# Learned estimates of DFT results for known or invented materials

amorphous Si34In31Ga21Zn14 oxide was studied in ML-r2SCAN (remark: a learned potential made the glass), where its ε(0) equals 9.9.

Within ML-r2SCAN, Ca3V on top of amorphous ZrO2 (remark: a learned potential made the glass) is found to have an unrelaxed W_sep of 3.55 J/m².

Cu2AsO4 in P-1, triclinic was studied in ML-HSE06, where its ε_inf equals 4.44.

P6_3/mmc ScAl3C3 (0001) on a Pnma Ca3SiO (110) substrate, coincidence cell 2 was studied in ML-r2SCAN+rVV10 (remark: this method failed a lab check), where its interfacial work of separation equals 2.03 J/m².